Estimated by a model fitted to DFT

Formula, Functional, Work of separation [J/m²]
KAlF4(001)/K2SnCl6(100), ML-estimated r²SCAN+rVV10, 0.21
Li(100)/LuMg(111), ML-estimated r²SCAN+rVV10, 1.47
ZrAl3(001)/IrO2(110), ML-estimated r²SCAN+rVV10, 4.17
R-3m Ti8C5(01-15) on Cmmm Nb5B6(010), ML-estimated r²SCAN+rVV10, 4.58